# Surrogate-model predictions for materials that may not exist

Calculations on amorphous TeYON (25.2 at.% Te, 14.2 at.% Y, 38.2 at.% O and 22.4 at.% N) with an ML model of a learned potential yield a density of 4.96 g/cm³.

Calculations on HfSbTe4 in C2/m, No. 12 with ML-r²SCAN+rVV10 yield a bulk modulus of 28.0 GPa.

Calculations on amorphous Al69La26Si5 oxide with ML-HSE06 (remark: a learned potential made the glass) yield an estimated gap with tail states of 5.33 eV.

With an ML model of the study of adsorption in HSE06+D4 (starting from r²SCAN's structures), we obtain for a (010)-oriented surface of Ti4P3Te in Cmmm, No. 65 an adsorption energy of O by HSE06+D4 of -0.60 eV.

Calculations on a (10-10)-oriented surface of ScSb in P63mc, No. 186 with ML-r2SCAN yield a work function of 4.37 eV.

Calculations on a bcc W(100) contact to Tb2O2Te(103) with ML-r²SCAN+rVV10 with HSE06 band edges (remark: this method failed a lab check; 4f levels left out) yield an electron barrier of 0.34 eV.

Calculations on amorphous silicon aluminum boron oxide (Al/(Si+Al+B) = 0.35, B/(Si+Al+B) = 0.09) with ML-r²SCAN with HSE06's shift (remark: a learned potential made the glass; this method failed a lab check) yield an estimated Tauc gap of 6.65 eV.

With ML-r²SCAN+rVV10 with HSE06 band edges, we obtain for CsF(100) on top of PtO2(010) a valence offset (film less substrate) of -0.10 eV.